Estimated by a model fitted to DFT

Formula, Space group, Case, Functional, Remark, Result
hafnon (HfSiO4), -, C_i–In_Si center, ML-HSE06 hybrid DFT, -, binding energy (positive if they attract) (Fermi level at the valence band's top) 1.22 eV
β-Ga2O3, -, "Pd_i migration, q = 0", ML-estimated r2SCAN meta-GGA, -, migration barrier 0.36 eV
wurtzite ZnO, -, "Mo_i migration, q = +6", ML-predicted r2SCAN meta-GGA, -, migration barrier 1.74 eV
Cu2O, Pn-3m, "P migration by the interstitial mechanism, cuprite, charge +1", ML-r2SCAN meta-GGA, -, migration barrier 0.86 eV
wurtzite AlN, -, Sn_Al–Mn_Al center, surrogate HSE06 hybrid DFT, -, binding energy (positive if they attract) (between neutral defects) 3.01 eV
monoclinic ZrO2, P21/c, C on O's site next to interstitial Mn, ML-estimated HSE06 hybrid DFT, shallow levels aren't counted, transition level above valence band (+7/+5) 2.12 eV
diamond (C), -, Mn on C's site next to Sn on C's site, ML-estimated HSE06 hybrid DFT, -, binding energy (positive if they attract) (between neutral defects) -0.01 eV
cubic Y2O3, Ia-3, Ta on Y's site next to interstitial N, ML-HSE06 hybrid DFT, -, binding energy (positive if they attract) (Ta_Y(+2) + N_i(-2) → Ta_Y–N_i(0)) 1.98 eV
SnO2, P42/mnm, "Sr migration by the interstitial mechanism, rutile, charge +2", ML-estimated r2SCAN meta-GGA, -, migration barrier 0.6 eV
rhombohedral LaAlO3, R-3c, As on La's site next to interstitial H, ML-predicted HSE06 hybrid DFT, -, binding energy (positive if they attract) (As_La(-2) + H_i(-1) → As_La–H_i(-3)) 1.66 eV
monoclinic Hf1 O4 Zr1, Pc, "W_Hf–Mn_Hf center, an ordered alloy", ML-HSE06 hybrid DFT, shallow levels aren't counted, transition level above valence band (-5/-6) 5.42 eV
4H-SiC, -, Zn_Si–Ti_Si center, ML-estimated HSE06 hybrid DFT, -, binding energy (positive if they attract) (Ti_Si(0) + Zn_Si(-2) → Ti_Si–Zn_Si(-2)) 0.18 eV
wurtzite BeO, P63mc, interstitial Cr next to interstitial H, ML-HSE06 hybrid DFT, -, binding energy (positive if they attract) (Cr_i(-2) + H_i(-1) → Cr_i–H_i(-3)) -0.45 eV
diamond-cubic Ge, -, Fe_i–Be_i center, ML-predicted HSE06 hybrid DFT, shallow levels aren't counted, transition level above valence band (+1/0) 0.55 eV
cubic AlAs, -, Na_Al–B_Al center, ML-estimated HSE06 hybrid DFT, -, binding energy (positive if they attract) (B_Al(0) + Na_Al(-2) → B_Al–Na_Al(-2)) 0.24 eV
monoclinic HfO2, P21/c, Na_Hf–Mg_Hf center, ML-estimated HSE06 hybrid DFT, shallow levels aren't counted, transition level below conduction band (-3/-5) 3.23 eV
diamond cubic Si, Fd-3m, Pt on Si's site next to W on Si's site, ML-estimated HSE06 hybrid DFT, -, binding energy (positive if they attract) (between neutral defects) 1.55 eV
anatase TiO2, -, K on Ti's site next to Na on Ti's site, ML-predicted HSE06 hybrid DFT, shallow levels aren't counted, transition level below conduction band (-4/-6) 1.42 eV
cubic Te1 Zn1, F-43m, Mg_Zn–Ag_Zn center, ML-predicted HSE06 hybrid DFT, -, binding energy (positive if they attract) (Fermi level at the conduction band's bottom) 0.05 eV
bixbyite In2O3, -, Co_i–N_O center, ML-estimated HSE06 hybrid DFT, -, binding energy (positive if they attract) (Fermi level at mid-gap) 0.54 eV
hexagonal GaN, -, Ti_Ga–B_Ga center, surrogate HSE06 hybrid DFT, -, binding energy (positive if they attract) (between neutral defects) 0.15 eV
zinc-blende InP, -, La_In–K_In center, estimated HSE06 hybrid DFT, shallow levels aren't counted, transition level above valence band (+1/0) 0 eV
α-Al2O3, R-3c, Be on Al's site next to Ge on Al's site, surrogate HSE06 hybrid DFT, -, binding energy (positive if they attract) (Be_Al(+1) + Ge_Al(+1) → Be_Al–Ge_Al(+2)) -0.12 eV
orthorhombic NiSi, -, diffusion of Si-site Mo via Si vacancies, estimated r2SCAN meta-GGA, -, migration barrier 1.78 eV
β-Si3N4, -, "Ga_i migration, q = -1", surrogate HSE06 hybrid DFT, -, migration barrier 0.2 eV
monoclinic Ga1 In1 O4 Zn1, P2/m, "Mg_In–La_Ga center, an ordered alloy", ML-predicted HSE06 hybrid DFT, -, binding energy (positive if they attract) (La_Ga(+1) + Mg_In(0) → La_Ga–Mg_In(+1)) 0.53 eV
zinc-blende GaAs, F-43m, Na on Ga's site next to Si on As's site, surrogate HSE06 hybrid DFT, shallow levels aren't counted, transition level above valence band (+1/0) 0.04 eV
c-BAs, -, Si_As–Na_B center, estimated HSE06 hybrid DFT, shallow levels aren't counted, transition level above valence band (+1/0) 0.02 eV
alpha-quartz SiO2, P3221, Sb on Si's site next to interstitial Be, surrogate HSE06 hybrid DFT, shallow levels aren't counted, transition level above valence band (+3/+1) 1.8 eV
sphalerite-type CdTe, -, interstitial vanadium neighboring Y at the Cd position, estimated HSE06 hybrid DFT, -, binding energy (positive if they attract) (Y_Cd(+1) + vanadium_i(0) → Y_Cd–vanadium_i(+1)) 0.18 eV
rhombohedral YOF, -, "Au_i migration, q = +2", surrogate r2SCAN meta-GGA, -, migration barrier 1.56 eV
bixbyite Sc2O3, -, "S_i migration, q = +2", ML-estimated r2SCAN meta-GGA, -, migration barrier 1.68 eV